Ta₃N₅ (110) with a Sb (0001) overlayer was studied in ML-r²SCAN+rVV10 (remark: this method failed a lab check), where its work of separation equals 0.5 J/m². AlF₃ (11−20) with a W (110) overlayer was studied in ML-r²SCAN+rVV10 (remark: this method failed a lab check), where its work of separation equals 0.6 J/m².